Ge2SeRb3 in Cm, S on Se's site, in the growth that favours it most; ML-r2SCAN+rVV10 with HSE06 band edges (remark: further charges may be stable); defect formation energy at the valence band maximum (q = -1) 1.69 eV
aluminum monosulfide in #187, N dopant on a S site (N_S), at the chemical potential limit most favorable to the defect; ML-r2SCAN+rVV10 with HSE06 band edges (remark: further charges may be stable); defect formation energy at the valence band maximum (q = -1) 2.85 eV
Mo2As2Se2S5 in Pna21, Ni on Mo's site, in the growth that favours it most; ML-r2SCAN+rVV10 with HSE06 band edges (remark: further charges may be stable); defect formation energy at the valence band maximum (q = -1) 2.91 eV
BeGeN2 in #33, H at an interstitial site (H_i), at the chemical potential limit most favorable to the defect; ML-r2SCAN with HSE06 band edges (remark: further charges may be stable); defect formation energy at the valence band maximum (q = -1) 6.52 eV
TiMgLi4S3O3 in #2, Ti monovacancy (V_Ti), at the chemical potential limit most favorable to the defect; ML-r2SCAN with HSE06 band edges (remark: further charges may be stable); defect formation energy at the valence band maximum (q = -1) 4.88 eV
SnMnSr in #129, Sr-on-Sn antisite defect (Sr_Sn), at the chemical potential limit most favorable to the defect; ML-r2SCAN+rVV10 with HSE06 band edges (remark: further charges may be stable); defect formation energy at the valence band maximum (q = -1) 2.91 eV
RuSi2 in #14, Al dopant on a Si site (Al_Si), at the chemical potential limit most favorable to the defect; ML-r2SCAN with HSE06 band edges (remark: further charges may be stable); defect formation energy at the valence band maximum (q = -1) 0.62 eV
Ba2ZnSb2 in Ibam, Na on Ba's site, in the growth that favours it most; ML-r2SCAN+rVV10 with HSE06 band edges (remark: further charges may be stable); defect formation energy at the valence band maximum (q = -1) 0.69 eV
Mg2GeSiAs4 in I-4, Ge on Mg's site, in the growth that favours it most; ML-r2SCAN+rVV10 with HSE06 band edges (remark: further charges may be stable); defect formation energy at the valence band maximum (q = -1) 3.44 eV
RbBF4 in Pnma, Be on B's site, in the growth that favours it most; ML-r2SCAN with HSE06 band edges (remark: further charges may be stable); defect formation energy at the valence band maximum (q = -1) 4.99 eV
CdGeAs2 in I-42d, Ni on Ge's site, in the growth that favours it most; ML-r2SCAN+rVV10 with HSE06 band edges (remark: further charges may be stable); defect formation energy at the valence band maximum (q = -1) 1.92 eV
Be2GeSiP4 in #82, H at an interstitial site (H_i), at the chemical potential limit most favorable to the defect; ML-r2SCAN with HSE06 band edges (remark: further charges may be stable); defect formation energy at the valence band maximum (q = -1) 3.58 eV
CsSbTeO6 in Imma, interstitial H, in the growth that favours it most; ML-r2SCAN with HSE06 band edges (remark: further charges may be stable); defect formation energy at the valence band maximum (q = -1) 4.23 eV
ZnAs2 in P43212, C on As's site, in the growth that favours it most; ML-r2SCAN with HSE06 band edges (remark: further charges may be stable); defect formation energy at the valence band maximum (q = -1) 3.25 eV
CaSr2Sb2 in P-3m1, Te on Sb's site, in the growth that favours it most; ML-r2SCAN+rVV10 with HSE06 band edges (remark: further charges may be stable); defect formation energy at the valence band maximum (q = -1) 2.67 eV
Sr3Ba3Sb2N2 in #194, H at an interstitial site (H_i), at the chemical potential limit most favorable to the defect; ML-r2SCAN+rVV10 with HSE06 band edges (remark: further charges may be stable); defect formation energy at the valence band maximum (q = -1) 2.04 eV